Estimated by a model fitted to DFT

At the surrogate HSE06 level, a Li_i interstitial next to interstitial Na in cubic BAs (remark: shallow levels aren't counted) shows a ε(+2/0) − E_V of 1.61 eV.